## CaTi3Ni9Sn3Se22 (Fdd2, no. 43)
ML-r²SCAN results
net magnetization: 0.001 μB per atom

## MnCu7P2Se5 (Amm2)
ML-r²SCAN results
net magnetization: 0.002 μB per atom

## VFeSC (P-3m1, no. 164)
ML-r²SCAN results
net magnetization: 0.001 μB per atom

## BaMnNiAs2 (I-4m2, no. 119)
ML-r²SCAN results
net magnetization: 0.633 μB per atom

## MgBaP2 (Pnma)
ML-r²SCAN results
net magnetization: 0.000 μB per atom

## TaGa2Ge2 (Pnma, no. 62)
ML-r²SCAN results
net magnetization: 0.000 μB per atom

## GaRe2 (Fd-3m, no. 227)
ML-r²SCAN results
net magnetization: 0.000 μB per atom

## TiTaMo4 (Cmmm, no. 65)
ML-r²SCAN results
net magnetization: 0.000 μB per atom